# Learned estimates of DFT results for known or invented materials (not calculations)

amorphous Si76H14O10 at 2.196 g/cm³
functional: ML-r²SCAN with HSE06's shift
remark: a learned potential made the glass; this method failed a lab check
refractive index at 633 nm: 3.7

amorphous Hf0.44Sr0.27Ti0.17Mg0.12O1.61
functional: ML-r²SCAN with HSE06's shift
remark: a learned potential made the glass; this method failed a lab check
refractive index at 633 nm: 1.97

amorphous C0.58Si0.42 (mass density 2.253 g cm⁻³)
functional: ML-r²SCAN with HSE06's shift
remark: a learned potential made the glass; this method failed a lab check
refractive index at 633 nm: 2.7

amorphous Zr0.64Ba0.27Sr0.09OxNy (N/(N+O) = 0.06)
functional: ML-r²SCAN with HSE06's shift
remark: a learned potential made the glass; this method failed a lab check
refractive index at 633 nm: 2.05

amorphous Nb0.44Zr0.44B0.12O2.16
functional: ML-r²SCAN with HSE06's shift
remark: a learned potential made the glass; this method failed a lab check
refractive index at 633 nm: 2.14

amorphous Al44H56 (mass density 2.048 g cm⁻³)
functional: ML-r²SCAN with HSE06's shift
remark: a learned potential made the glass; this method failed a lab check
refractive index at 633 nm: 2.7

amorphous Si0.65Zr0.18B0.13P0.04O1.955
functional: ML-r²SCAN with HSE06's shift
remark: a learned potential made the glass; this method failed a lab check
refractive index at 633 nm: 1.57

amorphous Sr0.84Al0.16O1.08
functional: ML-r²SCAN with HSE06's shift
remark: a learned potential made the glass; this method failed a lab check
refractive index at 633 nm: 1.83

amorphous Mg0.48Al0.45Ti0.07O1.295
functional: ML-r²SCAN with HSE06's shift
remark: a learned potential made the glass; this method failed a lab check
refractive index at 633 nm: 1.72

amorphous Si0.4Sr0.32La0.28OxNy (N/(N+O) = 0.18)
functional: ML-r²SCAN with HSE06's shift
remark: a learned potential made the glass; this method failed a lab check
refractive index at 633 nm: 1.87

amorphous Si0.46La0.3Ge0.24O1.85
functional: ML-r²SCAN with HSE06's shift
remark: a learned potential made the glass; this method failed a lab check
refractive index at 633 nm: 1.73

amorphous Hf0.76Al0.24O1.88
functional: ML-r²SCAN with HSE06's shift
remark: a learned potential made the glass; this method failed a lab check
refractive index at 633 nm: 2.02

amorphous Si0.48K0.3Na0.22O1.22
functional: ML-r²SCAN with HSE06's shift
remark: a learned potential made the glass; this method failed a lab check
refractive index at 633 nm: 1.50

amorphous Hf0.55Y0.4Al0.05O1.775
functional: ML-r²SCAN with HSE06's shift
remark: a learned potential made the glass; this method failed a lab check
refractive index at 633 nm: 2.03

amorphous Zr0.81Si0.12Ta0.07O2.035
functional: ML-r²SCAN with HSE06's shift
remark: a learned potential made the glass; this method failed a lab check
refractive index at 633 nm: 2.12

amorphous Ta40Ni37Al23 oxide
functional: ML-r²SCAN with HSE06's shift
remark: a learned potential made the glass; this method failed a lab check
refractive index at 633 nm: 1.98

amorphous Te73P27 oxide
functional: ML-r²SCAN with HSE06's shift
remark: a learned potential made the glass; this method failed a lab check
refractive index at 633 nm: 2.05

amorphous Ca85Sb15 oxide
functional: ML-r²SCAN with HSE06's shift
remark: a learned potential made the glass; this method failed a lab check
refractive index at 633 nm: 1.88

amorphous Li0.45B0.4Hf0.15O1.125
functional: ML-r²SCAN with HSE06's shift
remark: a learned potential made the glass; this method failed a lab check
refractive index at 633 nm: 1.68

amorphous Bi0.53Ba0.47O1.265
functional: ML-r²SCAN with HSE06's shift
remark: a learned potential made the glass; this method failed a lab check
refractive index at 633 nm: 2.10

amorphous Si0.94Zr0.06OxNy (N/(N+O) = 0.73)
functional: ML-r²SCAN with HSE06's shift
remark: a learned potential made the glass; this method failed a lab check
refractive index at 633 nm: 1.96

amorphous Ta0.72Zr0.25Lu0.03O2.345
functional: ML-r²SCAN with HSE06's shift
remark: a learned potential made the glass; this method failed a lab check
refractive index at 633 nm: 2.12

amorphous Ge0.53Lu0.47OxNy (N/(N+O) = 0.32)
functional: ML-r²SCAN with HSE06's shift
remark: a learned potential made the glass; this method failed a lab check
refractive index at 633 nm: 2.07

amorphous Te50Zr43Fe7 oxide
functional: ML-r²SCAN with HSE06's shift
remark: a learned potential made the glass; this method failed a lab check
refractive index at 633 nm: 2.10